As<sub>22</sub>H<sub>26</sub>CuF<sub>6</sub>N<sub>6</sub>O<sub>2</sub>Si in P-1 was studied in ML-r2SCAN+rVV10, where its CB1–CB2 separation within the CBM spin channel equals 0.88 eV.
LiBi<sub>2</sub>AsO<sub>6</sub> in P-1 was studied in ML-DFT (r2SCAN), where its ε<sub>ion</sub> equals 29.8.
HfTiGeO<sub>6</sub> in P4<sub>2</sub>nm was studied in ML-DFT (r2SCAN), where its predicted minimum direct band gap with spin-orbit coupling equals 2.37 eV.
Within ML-DFT (r2SCAN), NpMn<sub>2</sub>Si<sub>2</sub> in I4/mmm is found to have a total DOS at the Fermi energy of 0.325 per eV per atom.